According to ML-r2SCAN+rVV10 with HSE06 band edges, Sn on Bi's site in La3Cu3Bi4 (space group I-43d) (remark: further charges may be stable) has an ε(0/-) − E_v of 0.00 eV. At the ML-r2SCAN with HSE06 band edges level, the point defect Sb_Nb in triclinic NbSb31O48 (space group P1, no. 1) (remark: further charges may be stable) shows an ε(0/-) − E_v of 1.50 eV. According to ML-DD-RSH-CAM, Tl on Zn's site in TlZn2InSe4 (space group I-42m) (remark: further charges may be stable) has an ε(0/-) − E_v of 1.11 eV. According to ML-r2SCAN with HSE06 band edges, Zr on Zn's site in Rb2K4Zn2O5 (space group C2/m) (remark: further charges may be stable) has an ε(0/-) − E_v of 3.38 eV. At the ML-r2SCAN with HSE06 band edges level, the point defect Li_Zn in tetragonal ordered Cd0.5Zn0.5SiP2 (space group I-4, no. 82) (remark: further charges may be stable) shows an ε(0/-) − E_v of 0.05 eV. At the ML-hybrid DFT (HSE06) level, Al on Si's site in Al2SiS5 (space group P-1) (remark: further charges may be stable) shows an ε(0/-) − E_v of 0.50 eV. According to ML-r2SCAN with HSE06 band edges, the point defect Ta_Hf in triclinic ordered Hf0.875Zr0.125O2 (space group P-1, no. 2) (remark: further charges may be stable) has an ε(0/-) − E_v of 4.86 eV. According to ML-r2SCAN+rVV10 with HSE06 band edges, the point defect Mg_In in orthorhombic InTeF (space group Pnnm, no. 58) (remark: further charges may be stable) has an ε(0/-) − E_v of 0.57 eV.